{"compound": "LaCe7Si4I8", "space_group": "C2/m, monoclinic", "method": "ML-r²SCAN+rVV10", "plasma frequency [eV]": 1.1}
{"compound": "Ca2La2Mg5Al", "space_group": "P21, monoclinic", "method": "ML-r2SCAN meta-GGA", "plasma frequency [eV]": 2.0}